Estimates for ideal, clean interfaces

| Crystal | Functional | Remark | Ideal work of separation (W_sep) [J m⁻²] |
|---|---|---|---|
| hexagonal ThNi2 (0001) covered by hexagonal LaZn5 (0001) | ML-estimated r2SCAN+rVV10 | - | 3.56 |
| Im-3m Cr(110) on P3121 BaZnO2(01-12) | ML-estimated r2SCAN+rVV10 | this method failed a lab check: work of separation | 2.3 |
| cubic ScPd3 (110) covered by orthorhombic SrNbO3 (100) | ML-estimated r2SCAN+rVV10 | - | 2.82 |
| hexagonal BaAgSb (0001) covered by cubic Fe (110) | ML-estimated r2SCAN+rVV10 | this method failed a lab check: work of separation | 0.77 |
| cubic MgAg (111) covered by hexagonal NbN (10-10) | ML-estimated r2SCAN+rVV10 | - | 1.71 |
| Ibam Ti6Ge5(010) on P4/mmm TaRu(101) | ML-estimated r2SCAN+rVV10 | - | 3.65 |
| orthorhombic TaB (001) covered by cubic Sc3InN (110) | ML-estimated r2SCAN+rVV10 | - | 2.97 |
| hexagonal WN (10-10) covered by cubic Ti3AlN (110) | ML-estimated r2SCAN+rVV10 | - | 4.26 |
| orthorhombic PdSi (011) covered by tetragonal Mo2B (101) | ML-estimated r2SCAN+rVV10 | - | 4.28 |
| Pm-3n V3Si(100) on R-3m NaYS2(0001) | ML-estimated r2SCAN+rVV10 | this method failed a lab check: work of separation | 0.87 |
| hexagonal Be (0001) covered by cubic Co2MnSi (110) | ML-estimated r2SCAN+rVV10 | - | 3.82 |
| P63/mmc CrSb(0001) on P42/mnm MoO2(100) | ML-estimated r2SCAN+rVV10 | - | 1.9 |
| Imm2 Cu2GeTe3(121) on P6/mmm NbAu2(10-10) | ML-estimated r2SCAN+rVV10 | - | 2.86 |
| cubic Ti3AlC (100) covered by tetragonal TaO2 (100) | ML-estimated r2SCAN+rVV10 | - | 2.13 |
| orthorhombic Ag3Sn (021) covered by rhombohedral Y2C (0001) | ML-estimated r2SCAN+rVV10 | - | 2.3 |
| hexagonal MoC (11-20) covered by cubic Cu (110) | ML-estimated r2SCAN+rVV10 | - | 3.31 |